Estimates, from a fitted model

For each compound: ML-estimated Debye temperature [kelvin]; ML-estimated formation enthalpy [eV/atom]; ML-estimated thermal conductivity k [W/(m K)]
Lu0.4Gd1.6InPd2, 202 -0.86 14.2
AsSbY, 265 -0.97 9.5
Li0.88Nb3O0.39N3.61, 485 -1.31 15.2
PtAu2, 202 0.02 186
Al0.1Zr0.9Ru (Pm-3m, No. 221), 381 -0.70 51
Nb2Tl3S11, 175 -0.59 0.90
FePt2Te2, 182 -0.27 9.4
GeRhS, 443 -0.60 11.5
Ag0.03Au0.97, 167 0.02 256
TaB2Rh2, 328 -0.59 13.5
YNbGa, 313 -0.48 12.2
SrSi1.96Ge0.04, 376 -0.41 6.7
C2BrN2O2 (P21/c), 195 -0.01 2.61
LaRuAl4Ge2, 373 -0.58 14.6
NiAs3, 328 -0.19 16.2
LaSiCl3, 213 -2.06 0.91
TaAu2, 240 -0.11 28.2
Te2Pd0.98O0.02, 205 -0.31 20.7
Ba2NaBi4F17, 246 -2.88 0.61
Ba0.06Bi1.94Se2Pt3.5, 137 -0.34 7.5
ordered CrSi0.5Sn0.5 (P63/mmc, No. 194), 378 -0.10 8.1
Cr2AlN (P63/mmc, No. 194), 610 -0.52 11.4
C0.92O0.08, 804 -0.06 42.8
NbPd2Si2, 337 -0.63 17.6